non-crystalline 82.4GeO$_{2}$·17.6Al$_{2}$O$_{3}$ by ML-r²SCAN+rVV10 (remark: a learned potential made the glass) → Young modulus 65 GPa
Hf$_{6}$BeN$_{4}$ (Cmcm), neutral missing hafnium atom, Hf-rich by ML-r²SCAN → E$_{f}$ 2.79 eV
bilayer CaBr2 by ML-r²SCAN+rVV10 (remark: this method failed a lab check) → work of separation 0.173 J m⁻²
AgICl$_{4}$ (I4/mcm) by ML-r²SCAN+rVV10 → effective mass of electrons 0.74 m₀
Rh$_{2}$SrSe$_{4}$ (Pca2$_{1}$) by ML-r²SCAN → estimated bandgap 0.57 eV
Sn$_{6}$Mn$_{6}$Hf (P6/mmm), (10-11) slab by ML-r²SCAN → surface energy per unit area 0.95 J m⁻²
SbAsS$_{3}$ (Cmc2$_{1}$) by ML-HSE → estimated bandgap 1.33 eV
B$_{3}$ScO$_{6}$ (R-3), (11-20) slab by ML-r²SCAN+rVV10 → ionization potential (IP) 7.49 eV